# Output of a DFT surrogate for real and hypothetical materials (not simulated directly)

ML-r2SCAN+rVV10 predicts that monolayer h-BN on Td-WTe2 has a work per unit area to rigidly separate the interface of 0.25 J/m^2.